At the ML-DFT-r2SCAN level, Nb4Mn3Ir [Pmmm] shows an interband part of Im ε(ω) at a photon energy of 0.5 eV of 56. At the ML-DFT-r2SCAN level, BaMgBSn2 [Pmmn] shows an interband part of Im ε(ω) at a photon energy of 0.5 eV of 19.0. At the ML-DFT-r2SCAN level, LaSc3Ge8 [R3m] shows an interband part of Im ε(ω) at a photon energy of 0.5 eV of 63. At the ML-DFT-r2SCAN level, HfSc3Al3Pd [R-3m] shows an interband part of Im ε(ω) at a photon energy of 0.5 eV of 60. At the ML-DFT-r2SCAN level, HfPd4Fe2Rh [P4/mmm] shows an interband part of Im ε(ω) at a photon energy of 0.5 eV of 42.3. According to ML-DFT-r2SCAN, ZrNbAl6 [P4/mmm] has an interband part of Im ε(ω) at a photon energy of 0.5 eV of 20.6. According to ML-DFT-r2SCAN, Sr2Y6Hf3Tl2Au9 [Pm] has an interband part of Im ε(ω) at a photon energy of 0.5 eV of 51. At the ML-r2SCAN+U level, BaW16O42(P2O7)2 [C2/m] shows an interband part of Im ε(ω) at a photon energy of 0.5 eV of 6.6. At the ML-DFT-r2SCAN level, W3AuN [C2/c] shows an interband part of Im ε(ω) at a photon energy of 0.5 eV of 65. According to ML-DFT-r2SCAN, LaNi5 [F-43m] has an interband part of Im ε(ω) at a photon energy of 0.5 eV of 72. At the ML-DFT-r2SCAN level, Y7Co2Te2 [Imm2] shows an interband part of Im ε(ω) at a photon energy of 0.5 eV of 37.3. According to ML-DFT-r2SCAN, Mg2Ga2AgAu4 [Cmc2_1] has an interband part of Im ε(ω) at a photon energy of 0.5 eV of 130.